Machine-learning estimates, not calculations

YIr2(111) [Fd-3m]/Pd13Te3(111) [Fd-3m] interface | ML-predicted r2SCAN+rVV10 | work of separation: 3.8 J/m²